Approximate values from a learned model (not first-principles results)

Calculations on Ga₃In₈ [#12] with ML-r²SCAN yield a maximum plasma frequency of 8.83 eV.
Calculations on Ba₂Y₃Al₄Ag₃Pd [#38] with ML-r²SCAN yield a D(EF) of 0.69 per eV per atom.
Calculations on ordered AgSn₂Sb₁.₈As₁.₂ [#11] with ML-r2SCAN+rVV10 yield a volume of 27.7 A^3/atom.
With ML-r²SCAN, we obtain for L21 CeCu₂In a universal elastic anisotropy index of 0.166.
Calculations on NO(PO4) [Pna21] (at 300 K) with ML-r²SCAN yield a heat-capacity-weighted anharmonic phonon linewidth as a percentage of frequency of 3.46.
Calculations on Ca₂AgMg₃Ge₄ [#115] with ML-r²SCAN yield an imaginary part of the dielectric constant due to interband transitions at 1 eV of 16.1.
With ML-r²SCAN, we obtain for BaLaAl₂Rh [#1] a Debye temperature θD of 217 K.
With ML-r²SCAN, we obtain for SrMgRh₂Ge₂ [#99] an imaginary part of the dielectric constant due to interband transitions at 5 eV of 6.02.
With ML-r²SCAN, we obtain for CaCu₆Ga₂ [#123] an imaginary part of the dielectric constant due to interband transitions at 1.25 eV of 25.7.
Calculations on PdCuBi [F-43m] with ML-r²SCAN yield a r.m.s. Fermi speed of 9.9 ×10⁵ m/s.
Calculations on Y₄Fe₂O₉ [#14] with ML-r2SCAN shifted to the HSE06 gap yield a predicted optical absorption onset relative to Eg of 0.047 eV.
With ML-r2SCAN+rVV10 and r2SCAN, we obtain for CsRb7Ni7PdPt4Se16 [Imm2] a highest longitudinal piezoelectric constant e of 0.12 C/m2.